Values estimated by a neural network for materials that may not exist (not calculations)

Q: What does ML-r²SCAN with HSE06's shift give for amorphous (Ga2O3)0.477(GeO2)0.344(In2O3)0.086(SnO2)0.094 (remark: a learned potential made the glass; this method failed a lab check)?
A: The refractive index at 633 nm is 1.90.

Task: estimate the ML-r²SCAN with HSE06's shift result for a-SiZrON (31.6 at.% Si, 8.4 at.% Zr, 19.8 at.% O and 40.2 at.% N) (remark: a learned potential made the glass; this method failed a lab check).
Answer: refractive index at 633 nm 2.06

Q: What does ML-r²SCAN with HSE06's shift give for amorphous Si50Li31Al11Mg8 oxide (remark: a learned potential made the glass; this method failed a lab check)?
A: The refractive index at 633 nm is 1.54.

Task: estimate the ML-r²SCAN with HSE06's shift result for amorphous Si0.91Zr0.09O0.706N0.863 (remark: a learned potential made the glass; this method failed a lab check).
Answer: refractive index at 633 nm 1.88

Q: What does ML-r²SCAN with HSE06's shift give for amorphous (PbO)0.713(Ta2O5)0.149(HfO2)0.138 (remark: a learned potential made the glass; this method failed a lab check)?
A: The refractive index at 633 nm is 2.26.

Task: estimate the ML-r²SCAN with HSE06's shift result for amorphous Nb56Zr26Si18 oxide (remark: a learned potential made the glass; this method failed a lab check).
Answer: refractive index at 633 nm 2.04

Q: What does ML-r²SCAN with HSE06's shift give for amorphous (ZrO2)0.68(BaO)0.17(SiO2)0.15 (remark: a learned potential made the glass; this method failed a lab check)?
A: The refractive index at 633 nm is 1.99.

Task: estimate the ML-r²SCAN with HSE06's shift result for amorphous Ge83Ba17 oxynitride with 44% N (remark: a learned potential made the glass; this method failed a lab check).
Answer: refractive index at 633 nm 1.97

Task: estimate the ML-r²SCAN with HSE06's shift result for amorphous (HfO2)0.82(MgO)0.1(SiO2)0.08 (remark: a learned potential made the glass; this method failed a lab check).
Answer: refractive index at 633 nm 2.02

Q: What does ML-r²SCAN with HSE06's shift give for amorphous (In2O3)0.299(SnO2)0.558(ZrO2)0.143 (remark: a learned potential made the glass; this method failed a lab check)?
A: The refractive index at 633 nm is 2.09.

Task: estimate the ML-r²SCAN with HSE06's shift result for amorphous (Ta2O5)0.379(WO3)0.441(ZrO2)0.179 (remark: a learned potential made the glass; this method failed a lab check).
Answer: refractive index at 633 nm 2.02

Q: What does ML-r²SCAN with HSE06's shift give for amorphous (Ta2O5)0.77(TiO2)0.124(GeO2)0.106 (remark: a learned potential made the glass; this method failed a lab check)?
A: The refractive index at 633 nm is 2.10.

Task: estimate the ML-r²SCAN with HSE06's shift result for amorphous (Nb2O5)0.66(Al2O3)0.21(Ga2O3)0.13 (remark: a learned potential made the glass; this method failed a lab check).
Answer: refractive index at 633 nm 2.02

Q: What does ML-r²SCAN with HSE06's shift give for amorphous (HfO2)0.54(SiO2)0.24(TiO2)0.15(WO3)0.07 (remark: a learned potential made the glass; this method failed a lab check)?
A: The refractive index at 633 nm is 1.96.

Task: estimate the ML-r²SCAN with HSE06's shift result for amorphous (TiO2)0.585(Ta2O5)0.17(ZrO2)0.246 (remark: a learned potential made the glass; this method failed a lab check).
Answer: refractive index at 633 nm 2.28

Q: What does ML-r²SCAN with HSE06's shift give for amorphous (CaO)0.51(TiO2)0.49 (remark: a learned potential made the glass; this method failed a lab check)?
A: The refractive index at 633 nm is 2.03.